Predictions of a model fitted to DFT for known or invented materials

1. C5H14I2O7Se2V (space group P21): ML-r²SCAN+rVV10 separation between the lowest conduction band and the next one of the same spin 0.01 eV
2. FrRhMo$_2$O$_8$ (space group P-3m1, no. 164): ML-r²SCAN+U separation between the lowest conduction band and the next one of the same spin 0.04 eV
3. SrRu(BS$_3$)$_2$ (space group R-3, no. 148): ML-DFT (r2SCAN) separation between the lowest conduction band and the next one of the same spin 0.09 eV
4. Ba$_2$CeTaO$_6$ (space group F-43m, no. 216): ML-r²SCAN+U separation between the lowest conduction band and the next one of the same spin 0.08 eV
5. Cs$_2$UPuO$_6$ (space group Fm-3m, no. 225): ML-DFT (r2SCAN) separation between the lowest conduction band and the next one of the same spin 0.03 eV
6. double perovskite La$_2$MgMnO$_6$: ML-r²SCAN+U separation between the lowest conduction band and the next one of the same spin 0.01 eV
7. C$_8$H$_8$Cu$_3$Li$_2$O$_{16}$ (space group P-1, no. 2): ML-r²SCAN+rVV10 separation between the lowest conduction band and the next one of the same spin 0.02 eV
8. Ca$_2$GePuO$_6$ (space group C2/m, no. 12): ML-DFT (r2SCAN) separation between the lowest conduction band and the next one of the same spin 0.19 eV
9. Pu(SO$_2$)$_3$ (space group R3m, no. 160): ML-DFT (r2SCAN) separation between the lowest conduction band and the next one of the same spin 0.02 eV
10. K3CeCl6 (space group P-31c): ML-r²SCAN+U separation between the lowest conduction band and the next one of the same spin 0.00 eV
11. CsK2MnO4 (space group I-42m): ML-r²SCAN+U separation between the lowest conduction band and the next one of the same spin 0.05 eV
12. BiZrFe$_2$O$_6$ (space group R3, no. 146): ML-r²SCAN+U separation between the lowest conduction band and the next one of the same spin 0.15 eV